{"formula": "rhombohedral La₆C₂As₅H₆", "sg": "R3̄m", "xc": "ML-r2SCAN", "absorptive part of the interband relative permittivity at 5 eV": 7.79}
{"formula": "rhombohedral Sb₂Te₂Se", "sg": "R3̄m", "case": "point defect N_Se", "xc": "ML-HSE06", "remark": "further charges may be stable", "(0/-) level's depth below the conduction band minimum [eV]": 0.36}